This document contains no calculations or measurements, only machine-learned estimates of what each named method would give. Some random noise has been added.

For an interstitial Al atom at the interface that Si(110) forms with ErBi (relaxed from COD 1539423) (remark: an idealized interface), we find the ML-estimated r2SCAN interfacial dopant segregation energy to be -2.4 eV.
At the ML-estimated r2SCAN+rVV10 level, the relaxed work of separation (cost per unit area of detaching the film, with the impurity on the more favourable face) for Ag(111) on rutile-type IrO2(110) with F impurities at 6.4e14 cm⁻² between them (remark: this method has passed no lab check, and failed one on pairs that react) is 2.1 J/m².
At the ML-estimated r2SCAN+rVV10 level, the relaxed work of separation (impurity left on the energetically preferred surface) for Ni(001) on β-gallia-type Ga2O3(010) with C at an areal density of 13.8 nm^-2 where the two meet (remark: this method failed a lab check: a work of adhesion's change between two substrates) is about 1.4 J/m².
For interstitial Cr held at a monovacancy with two Mg substituted in its first shell in Ge, we find the ML-estimated HSE06 incremental binding energy (separate cluster and interstitial minus the combined complex, all neutral) to be about 1.8 eV.
If ML-estimated HSE06 is used for substitutional H on the Si site and an extra F atom between lattice sites in adjacent positions in the SiGe lattice, the resulting pair binding energy (energy of the isolated neutral defects minus that of the neutral pair) is 1.7 eV.
Question: For the Cu_Ge substitutional defect in the first coordination shell of the Sb-on-O substitution in quartz-type GeO2, what is the defect-pair binding energy (all species neutral, positive for attraction) in ML-estimated HSE06? Answer: 4.4 eV.
The ML-estimated r2SCAN relaxed work of separation for a layer of Sn(100) on a substrate of TaSi2(10-11) (C40 structure) with an amount of Mn equivalent to 1.25 ML sandwiched between them (remark: not checked against measurements) is about 2.5 J/m2.
The ML-estimated r2SCAN prediction for the segregation energy (negative when the best interface site is more stable than a site inside the semiconductor) of interstitial Ni placed at the Os (hcp)-on-Si(110) interface (remark: an idealized interface) is -1.3 eV.
This section concerns a film of Al(111) on TiSi-ended Mn5Si3-type Ti5Si3(0001) with an amount of B equivalent to 3/4 ML at the interface (remark: not checked against measurements), whose film-substrate work of separation (including relaxation, with the impurity remaining on the surface where it is more stable) in ML-estimated r2SCAN is 2.2 J/m2.
For a system consisting of interstitial W at the buried interface of Nb3Au2-covered SiGe(110) (remark: an idealized interface), the ML-estimated r2SCAN segregation energy (final minus initial energy as the dopant leaves the semiconductor interior for the best interface site) is about -3.63 eV.
ML-estimated HSE06 neutral-interstitial binding energy for a single W interstitial held at a cluster of four Sn substituted next to a vacancy in germanium: 2.4 eV.
The relaxed adhesion energy (work per area to split the interface, minimized over which surface keeps the impurity) obtained with ML-estimated r2SCAN+rVV10 for the Rh(001)/rutile-type SnO2(110) boundary decorated with Ti at a coverage of 1/4 ML (remark: this method failed a lab check: a work of adhesion's change between two substrates) is about 2.2 J/m².
Within ML-estimated r2SCAN, the bulk-to-interface segregation energy for one W atom in an interstitial position at the boundary between Si(110) and a film of PdGa5 (remark: an idealized interface) comes to about -2.4 eV.
System: Si with interstitial N sitting right next to interstitial N; functional: ML-estimated HSE06; binding energy (drop in energy from two distant neutral defects to one neutral pair): about 0.9 eV.
In ML-estimated HSE06, the binding energy (separated minus paired, all defects neutral) associated with Sb at a site normally held by Si immediately neighbouring an extra Zr atom between lattice sites in SiGe, ordered as zinc blende (the real alloy is random) is about 0.08 eV.
